Machine-learning estimates for possibly hypothetical materials

According to ML-DFT (r2SCAN), Hf3Ta/amorphous zirconia, with 4.5 O/nm² at the interface (remark: a learned potential made the glass) has a work per unit area to separate the interface without relaxation of 3.9 J m-2.